Approximate values: calculated results with some random noise added.

Applied to a Ge–vacancy defect pair (Ge_Ga–V_Ga) in wurtzite GaN (#186), approximate hybrid DFT (HSE06) gives the transition level ε(-1/-2) measured from the VBM as 1.02 eV.
With exchange and correlation described by approximate DFT (r2SCAN), the acceptor ionization energy (0/-1) for F on S's site next to Ta on Mo's site in 2H-MoS2 (P63/mmc) is about 0.82 eV.
Checked the approximate hybrid DFT (HSE06) transition level ε(0/-2) measured from the VBM for B on Be's site next to Li on Be's site in wurtzite BeO (P63mc) and got about 8.35 eV.
The approximate PBE0 value of the transition level ε(+7/+5) measured from the VBM for a La–S defect pair (La_Hf–S_O) in baddeleyite-type HfO2 (remark: the host may rearrange around La_Hf–S_O(+7); La_Hf–S_O(+7) may not be converged; La_Hf–S_O(+5) may not be converged; the host may rearrange around La_Hf–S_O(+5); a level of La_Hf–S_O may be missing) is 0.13 eV.
With approximate hybrid DFT (HSE06), the transition level ε(+2/+1) measured from the VBM for a Mg–Sn defect pair (Mg_C–Sn_C) in diamond (C) is -0.02 eV.
We report the approximate hybrid DFT (HSE06) transition level ε(+4/+3) measured from the VBM for a Mg–N defect pair (Mg_Al–N_O) in rhombohedral perovskite LaAlO3 as 0.46 eV.
The value we adopt for the approximate hybrid DFT (HSE06) transition level ε(+1/-1) measured from the VBM of a Ti–vacancy defect pair (Ti_Hf–V_Si) in HfSiO4 (#141) (remark: the host may rearrange around Ti_Hf–v_Si(+1); a lower state of Ti_Hf–v_Si(+1) may be missing; Ti_Hf–v_Si can rearrange into a lower defect) is about 2.43 eV.
We consider a N–vacancy defect pair (N_O–V_Al) in theta-Al2O3 (remark: N_O–v_Al can rearrange into a lower defect), for which the approximate DFT (r2SCAN) transition level ε(+1/0) measured from the VBM is 1.88 eV.
The short answer is that the approximate DFT (r2SCAN) transition level ε(+2/+1) measured from the VBM for a Fe–H defect pair (Fe_Ga–H_i) in β-Ga2O3 is about -0.27 eV.
Entry for a vacancy–H defect pair (V_Zr–H_i) in zircon-type ZrSiO4: approximate PBE0 transition level ε(-1/-3) measured from the VBM = about 2.0 eV.
Estimated transition level ε(-2/-3) measured from the VBM for N on O's site next to Ti on Hf's site in HfSiO4 (I41/amd) (approximate PBE0): about 7.44 eV.
The approximate DFT (r2SCAN) transition level ε(+1/0) measured from the VBM for Li on Ga's site next to Si on Ga's site in wurtzite GaN (P63mc) is -0.1 eV.
With approximate PBE0, the transition level ε(0/-2) measured from the VBM for a H–H defect pair (H_i–H_i) in HfZrO4 (#7, alloy in an ordered configuration) is about 3.69 eV.
Q: What is the approximate PBE0 transition level ε(-2/-3) measured from the VBM for a Ti–Y defect pair (Ti_Hf–Y_Zr) in HfZrO4 (#7, alloy in an ordered configuration)? A: about 6.22 eV.
